Approximate values: calculated results with some random noise added.

For Ge_Al, Ge_Ga or Ge_In at the In0.5Al0.5As/In0.5Ga0.5As(001) interface (at a coverage of 1.44 × 10¹⁴ atoms cm⁻²), the energy of segregation to the interface from within In0.5Al0.5As expected from approximate r2SCAN meta-GGA is -0.09 eV.
Result for substitutional Mg on the Ga or In site at the In0.5Ga0.5P/GaAs(001) heterointerface (at a coverage of 1.56 × 10¹⁴ atoms cm⁻²), approximate r2SCAN meta-GGA level, energy of segregation to the interface from within In0.5Ga0.5P: about -0.11 eV.
Modelling B in place of Ge or Si at the interface of Si0.5Ge0.5 on Si(001) (1.69×10¹⁴ per cm²) (remark: the alloy is an ordered stand-in) with approximate HSE06 hybrid DFT, one finds that the impurity energy at the interface relative to the Si interior is about -0.21 eV.
For reference, the approximate HSE06 hybrid DFT energy of segregation to the interface from within In0.5Al0.5As for O substituting for As at the In0.5Al0.5As/In0.5Ga0.5As(001) heterointerface (at a coverage of 1.44 × 10¹⁴ atoms cm⁻²) is -0.06 eV.
Method: approximate HSE06 hybrid DFT; property: impurity energy at the interface relative to the Si interior; structure: the Si0.5Ge0.5/Si(001) heterostructure with an interfacial Ge or Si atom replaced by Al (at a coverage of 1.69 × 10¹⁴ atoms cm⁻²) (remark: the alloy is an ordered stand-in); value: -0.3 eV.
[approximate r2SCAN meta-GGA] The energy of segregation to the interface from within In0.25Ga0.75N for substitutional Sn on the Ga or In site at the In0.25Ga0.75N/GaN(0001) heterointerface (at a coverage of 0.95 × 10¹⁴ atoms cm⁻²) is about 0.0 eV.
For a system consisting of the Ge/Si(001) heterostructure with an interfacial Ge or Si atom replaced by Te (at a coverage of 1.69 × 10¹⁴ atoms cm⁻²), the approximate HSE06 hybrid DFT impurity energy at the interface relative to the Si interior is about 0.10 eV.
The short answer is that the approximate HSE06 hybrid DFT impurity energy at the interface relative to the Si interior for the Si0.5Ge0.5/Si(001) heterostructure with an interfacial Ge or Si atom replaced by N (at a coverage of 1.69 × 10¹⁴ atoms cm⁻²) (remark: another sort of site lies lower; the alloy is an ordered stand-in) is -0.12 eV.
For the energy of segregation to the interface from within In0.5Ga0.5P for substitutional Al on the Ga or In site at the In0.5Ga0.5P/GaAs(001) heterointerface (at a coverage of 1.56 × 10¹⁴ atoms cm⁻²), the approximate r2SCAN meta-GGA value is about 0.10 eV.
For substitutional Ge on the Al or In site at the In0.5Al0.5As/InP(001) heterointerface (at a coverage of 1.43 × 10¹⁴ atoms cm⁻²), we find the approximate HSE06 hybrid DFT energy of segregation to the interface from within InP to be about -0.13 eV.
The approximate HSE06 hybrid DFT functional places the impurity energy at the interface relative to the Si interior for interstitial Cu at the GaP/Si(001) interface (at a coverage of 1.69 × 10¹⁴ atoms cm⁻²) at 0.01 eV.
Entry for S substituting for As at the Al0.25Ga0.75As/GaAs(001) heterointerface (at a coverage of 1.56 × 10¹⁴ atoms cm⁻²): approximate HSE06 hybrid DFT energy of segregation to the interface from within GaAs = about -0.07 eV.
Method: approximate r2SCAN meta-GGA; property: energy of segregation to the interface from within In0.5Ga0.5As; structure: P in place of As at the interface of In0.5Al0.5As on In0.5Ga0.5As(001) (1.44×10¹⁴ per cm²); value: about 0.0 eV.
In this work, the impurity energy at the interface relative to the Si interior for interstitial O at the GaP/Si(001) interface (at a coverage of 1.69 × 10¹⁴ atoms cm⁻²) at the approximate HSE06 hybrid DFT level is -0.18 eV.
The value we adopt for the approximate r2SCAN meta-GGA impurity energy at the interface relative to the Si interior of the Ge/Si(110) heterostructure with an interfacial Ge or Si atom replaced by Te (at a coverage of 0.8 × 10¹⁴ atoms cm⁻²) is -0.20 eV.
The impurity energy at the interface relative to the Ge interior for the Ge/Si(001) heterostructure with an interfacial Ge or Si atom replaced by B (at a coverage of 1.69 × 10¹⁴ atoms cm⁻²), according to approximate r2SCAN meta-GGA, is about 0.11 eV.
As for the Ge/Si(001) heterostructure with an interfacial Ge or Si atom replaced by C (at a coverage of 1.69 × 10¹⁴ atoms cm⁻²), the impurity energy at the interface relative to the Si interior with approximate r2SCAN meta-GGA comes out at about 0.0 eV.
The impurity energy at the interface relative to the Ge interior for the Ge/Si(110) heterostructure with an interfacial Ge or Si atom replaced by In (at a coverage of 1.59 × 10¹⁴ atoms cm⁻²), according to approximate r2SCAN meta-GGA, is about 0.1 eV.
